- Sr2Pa(PO4)2 (space group P-3, trigonal): ML-DFT-r2SCAN electron mass (in the ab plane) 8.9 m_e